Machine-learning estimates for materials that may not exist:

* Na2BiAsS4 (space group P1): ML-r2SCAN meta-GGA ion-clamped dielectric constant (r²SCAN) 6.8